Estimates for ideal, clean interfaces

tetragonal Zr3Si (110) with a cubic SrPd2 (110) overlayer by surrogate r²SCAN+rVV10 -> work of separation 3.5 J m⁻²
rhombohedral NaHoS2 (10-14) with a hexagonal CdS (10-10) overlayer by surrogate r²SCAN+rVV10 -> work of separation 0.5 J m⁻²